Surrogate-model predictions

With ML-r²SCAN+rVV10, we obtain for the P6422 TaSi2(0001)/Pnma PdGe(101) interface a work of separation of 3.1 J m-2. Calculations on the Fd-3m HfMo2(111)/Pm-3m PrMg(100) interface with ML-r²SCAN+rVV10 yield a work of separation of 3.3 J m-2. With ML-r²SCAN+rVV10, we obtain for the Cmcm NbB(111)/I-42d CuInS2(101) interface (remark: this method failed a lab check: work of separation) a work of separation of 1.9 J m-2. With ML-r²SCAN+rVV10, we obtain for the P42/n Zr3Si(110)/Fd-3m YPt2(110) interface a work of separation of 4.2 J m-2.